# Values estimated by a neural network for real and hypothetical materials (not first-principles results)

Compound & Symmetry & Method & CB1–CB2 separation within the CBM spin channel [eV] \\
\hline
Ba$_2$CuF$_7$ & C2/c, #15 & ML-r²SCAN & 0.01 \\
KMnScCl$_6$ & C2, #5 & ML-r2SCAN+U+rVV10 & 0.02 \\
NiMnRuO$_6$ & P312, #149 & ML-r2SCAN+U & 0.16 \\
TlCd$_2$PuBr$_8$ & P2/m, #10 & ML-r2SCAN+rVV10 & 0.05 \\
KCo2P2WO11 & P-1 & ML-r2SCAN+U & 0.02 \\
K$_2$Fe$_3$SiWO$_{10}$ & Fm$\bar{3}$m, #225 & ML-r2SCAN+U & 0.02 \\
CaGd2Sc2O7 & P42/mnm & ML-r²SCAN & 0.02 \\
Na3InCr2S6 & C2/m & ML-r²SCAN & 0.02 \\